Machine-learning estimates, not calculations

Within ML-estimated r²SCAN+rVV10, ScPd$_3$(110) (Pm-3m) deposited on InP(110) (F-43m) (remark: this method failed a lab check: work of separation) is found to have a work of separation of 2.51 J/m².

Within ML-estimated r²SCAN+rVV10, PrCd(111) (Pm-3m) deposited on Pt$_6$Si$_5$(001) (P2$_1$/m) is found to have a work of separation of 3.13 J/m².